Learned estimates of DFT results for materials that may not exist (not simulated directly)

Within ML-r²SCAN+rVV10, AgCdInSe3 [P1, No. 1] (temperature: 300) is found to have a mean lattice thermal conductivity with one isotope of each element at 300 K by the Boltzmann equation in r2SCAN of 0.84 W/(m K).

The (11-1) surface of Pd13Cu2 [P-1] was studied in ML-RPBE, where its adsorption energy of H by RPBE equals -0.43 eV.

Within ML-DFT-HSE06, the K2La4Cu4S9 (100) surface [C2/m, No. 12] (from the bulk band edges) is found to have an ionization potential of 4.68 eV.

an amorphous SiO2–HfO2 dielectric stack incorporating a layer of Y–Ta–O with cation fractions of 75% Y and 25% Ta was studied in ML-DFT-r2SCAN (remark: a learned potential made the glass; this method failed a lab check; the HfO2 is largely crystalline), where its threshold shift equals -0.284 V.